Neural-network predictions

* amorphous La49Hf36Ga15 oxynitride with 25% N: ML-r2SCAN with HSE06's shift (remark: a learned potential made the glass; this method failed a lab check) estimated Tauc band gap 3.60 eV
* Cu4CoPr (I-4m2, No. 119): ML-r2SCAN G 41.1 GPa
* β-MoTe2(001)/mullite-type Bi2Al4O9(001): ML-r2SCAN+rVV10 (remark: this method failed a lab check) work of separation per unit area 0.21 J/m^2
* KY(SeO4)2 (R-3): ML-r2SCAN me* 0.66 m_e
* Sc10Zn3Ga2Si12Ni12 (I4/mmm, No. 139): ML-r2SCAN estimated energy band gap 0.00 eV
* Ho8CTe4S3 (R-3m, No. 166): ML-HSE06 (remark: 4f levels left out) estimated energy band gap 0.00 eV
* Sn8InLaCaSr (P-6m2, No. 187): ML-r2SCAN free-carrier plasma frequency 4.42 eV
* SnSbBS4 (P21, No. 4): ML-r2SCAN+rVV10 (remark: without LO-TO splitting) top zone-centre optical mode 907 cm⁻¹
* λ-LaBO3(101)/rhombohedral CdCN2(01-12) junction: ML-r2SCAN+rVV10 with HSE06 band edges valence band step from CdCN2 to LaBO3 -1.57 eV
* tetragonal FePt(100)/cubic AlSb(100): ML-r2SCAN+rVV10 (remark: this method failed a lab check) work of separation per unit area 3.11 J/m^2
* SnCa3O (Pm-3m, No. 221), Ca vacancy: ML-HSE06 (remark: further charges may be stable) (0/-) acceptor level above the valence band 0.00 eV
* YLa3Tl4S8 (R-3m, No. 166), neutral S vacancy, S-rich growth conditions: ML-r2SCAN+rVV10 formation enthalpy 4.40 eV